According to ML-DFT-r2SCAN, Ba3TaN3Cl2 (P63cm) has a predicted ∂Eg/∂(ln V) of 0.17 eV. At the ML-r2SCAN shifted to the HSE06 gap level, Na2RaNb2O7 (I4/mmm) shows a real part of the refractive index at 589 nm with the electric field perpendicular to c of 2.12. At the ML-DFT-r2SCAN level, Zr6Zn2SnGe4Rh6 (P3m1) shows a min. plasma freq. of 1.82 eV. According to ML-DFT-r2SCAN, In2W2O5 (P21) has a net magnetic moment μ of 0.000 μB per atom. At the ML-r2SCAN + SOC level, LiTl(BF4)2 (P-3m1) shows a spin-splitting coefficient α for conduction electrons of 0.0000 eV Å. At the ML-r2SCAN+rVV10 and r2SCAN level, Cu2In2SiS6 (Cc) shows a piezoelectric voltage constant g33 maximized over crystal orientation of 68 mV m/N. At the ML-r2SCAN+rVV10 shifted to the HSE06 gap level, Li2Tl2GeSe4 (P43) shows an E_onset (direct absorption, α = 10/μm) of 2.68 eV. According to ML-DFT-HSE06, YTlCdF6 (P42nm) has a predicted Eg (with SOC) of 5.59 eV. At the ML-r2SCAN+U shifted to the HSE06 gap level, RaErO2Br (Cmcm) shows a refractive index for 589 nm light polarised parallel to the c-axis of 1.90. At the ML-DFT-r2SCAN level, Ce15In4Al (P4/mmm) shows an elastic constant C13 of 23 GPa. According to ML-r2SCAN shifted to the HSE06 gap, P3GaN4 (Cm) has a n∞ of 2.32. At the ML-DFT-r2SCAN level, La4Ag3O4S4 (I-42m) shows a solar-weighted absorptance of an optically thick sample of 80.7 %. According to ML-r2SCAN + SOC, Sn(AsO4)F (Pnma) has a k-linear spin-splitting coefficient of the valence band of 0.0000 eV Å. At the ML-DFT-r2SCAN level, Ni6InAu (P4/mmm) shows a reflectance (λ = 650 nm) of 67.2 %. According to ML-r2SCAN+U and HSE06, Co(BF4)F (C2/c) has a frequency of the most intense IR-active phonon of 1044 cm^-1. According to ML-DFT-r2SCAN, Ba4La4Si7Ge (P-1) has a reflectance (λ = 650 nm) of 44.2 %. According to ML-DFT-r2SCAN, Mg6RuPt5 (Cmmm) has a reflectance (λ = 550 nm) of 64.7 %. At the ML-DFT-r2SCAN level, CaTi2O2N2 (R-3m) shows a predicted dE_g^dir/d ln V of -0.43 eV. At the ML-DFT-r2SCAN level, Cd2Ge2As3P (C2) shows an elastic anisotropy (universal index) of 0.63. At the ML-r2SCAN+U and HSE06 level, Zn2MnSnO6 (P21) shows a linear birefringence of 0.081. At the ML-DFT-r2SCAN level, CoNi15Zn4 (P4/mmm) shows a lowest principal unscreened plasma frequency of 4.01 eV. At the ML-DFT-r2SCAN level, Mg3Sc8Zn3 (I4/mmm) shows an imaginary part of the interband dielectric function at 0.75 eV of 48.9. At the ML-DFT-r2SCAN level, Hf3Co3Si6Ag2Pd4 (R-3m) shows a solar-weighted absorptance of an optically thick sample of 46.1 %. At the ML-DFT-r2SCAN level, CoIr3Te7 (P-1) shows a maximum local magnetic moment of 1.29 μ_B.